Surrogate-model predictions

{"compound": "h-BN", "space_group": "P63/mmc", "system": "Sn on B's site next to Y on B's site", "method": "ML-estimated HSE06", "remark": "shallow levels aren't counted", "(−/+) thermodynamic transition level above the valence band edge [eV]": 3.41}
{"compound": "TaN", "space_group": "P6̄m2, #187", "system": "diffusion of tantalum-site tellurium via tantalum vacancies, WC-type", "method": "estimated r²SCAN", "migration barrier [eV]": 3.85}
{"compound": "Si", "system": "(Au_Si + Sr_Si) complex", "method": "estimated HSE06", "pairing energy for EF = Ev + Eg/2 (energy released on pairing) [eV]": 2.11}
{"compound": "monoclinic HfO₂", "system": "(P_O + Oᵢ) complex", "method": "ML-predicted HSE06", "remark": "shallow levels aren't counted", "(+/3+) thermodynamic transition level above the valence band edge [eV]": 2.67}
{"compound": "HfSiO4", "space_group": "I41/amd", "system": "S on O's site next to S on O's site", "method": "ML-estimated HSE06", "remark": "shallow levels aren't counted", "(2−/0) thermodynamic transition level below the conduction band edge [eV]": 0.53}
{"compound": "alpha-quartz SiO₂", "system": "(Sn_Si + Beᵢ) complex", "method": "surrogate HSE06", "remark": "shallow levels aren't counted", "(2−/−) thermodynamic transition level above the valence band edge [eV]": 7.69}
{"compound": "ZnO", "system": "manganese hopping between interstitial positions, charge state 0", "method": "ML-estimated r²SCAN", "migration barrier [eV]": 0.52}
{"compound": "zircon-type ZrSiO₄", "system": "(C_O + S_O) complex", "method": "ML-estimated HSE06", "remark": "shallow levels aren't counted", "(4+/6+) thermodynamic transition level above the valence band edge [eV]": 1.73}
{"compound": "AlAs", "system": "(Ga_Al + Nᵢ) complex", "method": "estimated HSE06", "pairing energy for Ga_Al (q = 0) + Nᵢ (q = -1) ⇌ (Ga_Al-Nᵢ) (q = -1) (energy released on pairing) [eV]": 0.11}
{"compound": "ZnSe", "system": "gold hopping between interstitial positions, charge state +1", "method": "estimated HSE06", "migration barrier [eV]": 0.46}
{"compound": "CaF₂", "space_group": "Fm3̄m, #225", "system": "(Nb_Ca + Nᵢ) complex", "method": "surrogate HSE06", "remark": "shallow levels aren't counted", "(0/+) thermodynamic transition level above the valence band edge [eV]": 4.9}
{"compound": "zinc-blende SiGe", "space_group": "F-43m", "system": "As on Si's site next to Se on Ge's site, an ordered alloy", "method": "ML-HSE06", "remark": "shallow levels aren't counted", "(0/+) thermodynamic transition level above the valence band edge [eV]": 0.98}